compound	space group	case	theory	remark	result
TiAlSe3	P212121	Tb on Ti's site	ML-r2SCAN+rVV10 with HSE06 band edges	further charges may be stable; 4f levels left out	acceptor ionization energy (1−/0) 0.85 eV
tetragonal Cu₂CdGeSe₄(001) with a hexagonal AuSn(101̄1) overlayer	-	-	ML-r2SCAN+rVV10 with HSE06 band edges	this method failed a lab check	n-type Schottky barrier height 0.02 eV
Mn₅Si₄O₁₄	P1̄	300 K	ML-r2SCAN+U	-	k_L (no isotope scattering) 2.52 W m-1 K-1
amorphous Fe64Pb18Al18 oxynitride with 23% N	-	-	ML-r2SCAN with HSE06's shift	a learned potential made the glass; this method failed a lab check	estimated band gap energy by the Tauc method 3.16 eV
BaLaDyO4	Pnma	-	ML-HSE06	4f levels left out	estimated bandgap 4.69 eV
RbZnInAs₂	C2/m	-	ML-r²SCAN	-	r2SCAN electronic dielectric constant 9.2
Ba15Sr5Ti8N24	P1	-	ML-HSE06	-	estimated bandgap 2.31 eV
Ni₃Ga	C2/m	-	ML-r²SCAN	without LO-TO splitting	maximum zone-center phonon frequency (no LO-TO splitting) 288 1/cm
β-In₀.₂₅Ga₁.₇₅O₃/β-Al₀.₇₅In₀.₅Ga₀.₇₅O₃ heterostructure, (2̄01) orientation, at the in-plane lattice constant of β-Al₁.₂₅In₀.₅Ga₀.₂₅O₃	-	-	an ML model of a dielectric-dependent hybrid + spin-orbit coupling	this method failed a lab check	electron barrier from β-In₀.₂₅Ga₁.₇₅O₃ into β-Al₀.₇₅In₀.₅Ga₀.₇₅O₃ 0.28 eV
Li₈N₂Te	I4₁md	antisite nitrogen on the tellurium sublattice (NTe)	ML-HSE06	further charges may be stable	(0/1+) CTL above the VBM 0.33 eV
hexagonal InGaO₃(0001)/GaSe(0001) [P6₃/mmc] heterojunction	-	-	ML-r2SCAN+rVV10 with HSE06 band edges	-	hole barrier from InGaO₃ into GaSe -2.65 eV
RaEuF₄	P2₁/m	-	ML-r2SCAN, quasi-harmonic to first order	-	mean linear thermal expansion coefficient at 300 K from r2SCAN 21.9 ppm/K